This document contains no calculations or measurements, only machine-learned estimates of what each named method would give. Some random noise has been added.

Applied to a single C atom replacing Ge at the interface of Ge(001) with an overlayer of La5Si3 (remark: an idealized interface), ML-r²SCAN gives the bulk-to-interface transfer energy (dopant energy at the best interface site minus that in the semiconductor) as -1.9 eV.
Result for Mg on a host lattice site sitting between the IrO2 (rutile type) film and the Si(110) surface (remark: an idealized interface), ML-r²SCAN level, segregation energy: -6.37 eV.
If ML-r²SCAN is used for ZrSi2 on Ge(001) with the Na interstitial at the interface (remark: an idealized interface), the resulting interfacial dopant segregation energy is -1.6 eV.
The short answer is that the ML-r²SCAN solute segregation energy (energy with the dopant at its preferred interface site less that with it in the semiconductor) for substitutional Be on the Ge site at the interface of PdGe (MnP type) on Ge(001) (remark: an idealized interface) is -0.93 eV.
Within the ML-r²SCAN approximation, the interfacial segregation energy for a substitutional Al atom at the junction of Gd5Si3 and Si(111) (remark: an idealized interface) takes the value -0.7 eV.
For a system consisting of the Zn-on-Si substitution at the buried interface of Sc-covered SiGe(110) (remark: an idealized interface), the ML-r²SCAN segregation energy per dopant atom is about -1.1 eV.
Note that the ML-r²SCAN segregation energy for N at an interstitial site at the junction of Nb3Ge and Ge(110) (remark: an idealized interface) is -3.0 eV.
According to ML-r²SCAN, the interfacial dopant segregation energy for the Cr interstitial in the interfacial region of NbGe2/Ge(110) (remark: an idealized interface) equals about -2.7 eV.
The entry for one N atom in an interstitial position at the Si(001) face beneath a layer of YCu5 (remark: an idealized interface) records the ML-r²SCAN segregation energy (final minus initial energy as the dopant leaves the semiconductor interior for the best interface site) as -2.82 eV.
